Estimates for ideal, clean interfaces

Within surrogate r2SCAN+rVV10, RhSi(100) (P2_13)/SrPd5(0001) (P6/mmm) is found to have an ideal work of separation of 3.4 J/m².